Q: What does ML-r2SCAN+rVV10 give for Fr2ZnPbO4 (Cm)?
A: The shear modulus is 17.1 GPa.

Q: What does ML-r2SCAN give for V3Co3Ni2 (R-3m)?
A: The shear modulus is 94 GPa.

Task: estimate the ML-r2SCAN+rVV10 result for Sr2Cu2CoO2Se2 (Cm).
Answer: shear modulus 36.4 GPa

Q: What does ML-r2SCAN give for Sr3MnSn7Ir (P2/m)?
A: The shear modulus is 24.2 GPa.

Task: estimate the ML-r2SCAN result for IrPB (Fdd2).
Answer: shear modulus 86 GPa

Task: estimate the ML-r2SCAN result for Hf2ZrP (Immm).
Answer: shear modulus 71 GPa

Task: estimate the ML-r2SCAN result for TiHf2Sc2N5 (P63/mmc).
Answer: shear modulus 175 GPa

Task: estimate the ML-r2SCAN+rVV10 result for Ba2FeAsSeS6 (C2/m).
Answer: shear modulus 14.4 GPa